Surrogate-model predictions

According to estimated r²SCAN+rVV10, the Pmn21 Te2SO7(010)/Fm-3m barium sulfide (100) interface has a work of separation of 0.2 J/m².
At the estimated r²SCAN+rVV10 level, the Pm-3m CoGa(110)/Fd-3m YNi2(100) interface shows a work of separation of 3.2 J/m².
According to estimated r²SCAN+rVV10, the R-3m KNdS2(10-11)/R-3m SnSb2Te4(0001) interface has a work of separation of 0.2 J/m².
At the estimated r²SCAN+rVV10 level, the P63/mmc ruthenium(10-11)/Pm-3m SrMg(100) interface shows a work of separation of 2.9 J/m².
According to estimated r²SCAN+rVV10, the I4/mmm NbPd3(001)/I-42m silver zinc tin sulfide (001) interface (remark: this method failed a lab check: work of separation) has a work of separation of 2.4 J/m².
According to estimated r²SCAN+rVV10, a silver(001)/wurtzite-type gallium nitride (10−10) stack (remark: this method failed its lab check) has a work of separation of 1.4 J/m².
According to estimated r²SCAN+rVV10, the Fm-3m Co2MnGa(100)/Pm-3m LaPd3(100) interface has a work of separation of 4.5 J/m².
At the estimated r²SCAN+rVV10 level, a thallium(0001)/wurtzite-type gallium nitride (11−20) stack (remark: this method failed its lab check) shows a work of separation of 0.8 J/m².
According to estimated r²SCAN+rVV10, Cu3Au(111) on Ni2B(112) (CuAl2 structure) (remark: this method has passed no lab check, and failed one on pairs that react) has a work of separation of 3.5 J/m².
According to estimated r²SCAN+rVV10, the Fm-3m calcium(100)/P63/mcm Sc5Ge3(10-10) interface has a work of separation of 1.6 J/m².
According to estimated r²SCAN+rVV10, the P63/m Ti3Se4(10-10)/Fm-3m platinum(111) interface has a work of separation of 2.4 J/m².
According to estimated r²SCAN+rVV10, Pnma TiSi(001) on Pm-3m YPd3(110) has a work of separation of 3.4 J/m².
According to estimated r²SCAN+rVV10, a magnesium(0001)/B-type pentoxide-type niobium pentoxide (111) stack (remark: this method failed a lab check: a work of adhesion's change between two substrates) has a work of separation of 1.5 J/m².
According to estimated r²SCAN+rVV10, a magnesium(0001)/monoclinic tungsten trioxide-type tungsten trioxide (−101) stack (remark: this method failed a lab check: a work of adhesion's change between two substrates) has a work of separation of 1.7 J/m².
According to estimated r²SCAN+rVV10, the Pnma dinickel silicide (101)/Fm-3m platinum(100) interface has a work of separation of 4.5 J/m².
According to estimated r²SCAN+rVV10, the Fddd titanium digermanide (111)/Pm-3m barium stannate (100) interface (remark: this method failed a lab check: work of separation) has a work of separation of 1.3 J/m².
At the estimated r²SCAN+rVV10 level, P21/m NbSe3(001) on P4/ncc Sr3SiO5(110) (remark: this method failed a lab check: work of separation) shows a work of separation of 0.7 J/m².
According to estimated r²SCAN+rVV10, Ce(111) on Na2O(111) (antifluorite structure) (remark: this method failed a lab check: a work of adhesion's change between two substrates) has a work of separation of 1 J/m².
At the estimated r²SCAN+rVV10 level, the Ia-3 dysprosium oxide (110)/Ia-3 holmium oxide (110) interface shows a work of separation of 2.8 J/m².
According to estimated r²SCAN+rVV10, the Pm-3m YZn(100)/P-3m1 praseodymium oxysulfide (01-11) interface (remark: this method failed a lab check: work of separation) has a work of separation of 1.4 J/m².
At the estimated r²SCAN+rVV10 level, the Pnma LaAsTe(101)/Pmn21 AgCd2GaS4(010) interface shows a work of separation of 0.9 J/m².
At the estimated r²SCAN+rVV10 level, the Pm-3m cobalt aluminide (110)/Fm-3m silver(100) interface shows a work of separation of 2.5 J/m².
According to estimated r²SCAN+rVV10, the Pm-3m VIr3(111)/Fm-3m lead fluoride (111) interface (remark: this method failed a lab check: work of separation) has a work of separation of 1.1 J/m².
According to estimated r²SCAN+rVV10, the R-3m Sr3P2O8(01-12)/R-3c chromia(01-12) interface has a work of separation of 0.9 J/m².